Approximate values: calculated results with some random noise added.

In approximate HSE06, the transition level above valence band (-3/-4) associated with the (Cd_{In}–V_{In}) defect complex in zinc-blende InP (remark: Cd_In–v_In can rearrange into a lower defect; at or just beyond a band edge in HSE06) is about 1.68 eV.
According to approximate r2SCAN, the transition level above valence band (+1/0) for C on Si's site next to interstitial Co in diamond cubic Si (Fd-3m) equals about -0.70 eV.
Within approximate PBE0, the transition level above valence band (0/-1) for the (C_{O}–Mg_{Si}) defect complex in quartz (SiO₂) (P3₂21) comes to 5.67 eV.
For the (C_{Si}–C_{Si}) defect complex in α-quartz SiO₂ (remark: C_Si–C_Si(0) may not be converged), approximate HSE06 gives the transition level above valence band (+1/0) as 2.4 eV.
With the approximate PBE0 functional, the transition level above valence band (+2/+1) for Sc on Hf's site next to W on Hf's site in HfZrO4 (Pc, an ordered alloy) works out to 1.06 eV.
For Al on Ge's site next to N on Ge's site in diamond-cubic Ge (Fd-3m), the transition level above valence band (0/-2) at the approximate HSE06 level of theory is 0.72 eV.
